| Formula | Space group | Case | Method | Remark | Result |
|---|---|---|---|---|---|
| Ho3Ir | Pnma | - | ML-r²SCAN | - | lowest free-carrier plasma energy 1.8 eV |
| tetragonal CaGa$_2$Te$_4$ | P4/nbm, no. 125 | Te-site vacancy, in the growth environment that most promotes this defect | ML-r2SCAN+rVV10 with HSE06 band edges | further charges may be stable | formation energy (charge +2, Fermi level at VBM) 0.9 eV |